Estimated by a model fitted to DFT

Pm-3m SrMg(110) on R-3m RbSmO2(0001) was studied in ML-estimated r2SCAN+rVV10 (remark: this method failed a lab check: work of separation), where its interfacial work of separation equals 0.15 J m⁻².

tetragonal Ti₂N(210) grown on orthorhombic InGaN₂(100) [wurtzite (11-20)] was studied in ML-estimated r2SCAN+rVV10 (remark: this method failed a lab check: work of separation), where its interfacial work of separation equals 3.4 J m⁻².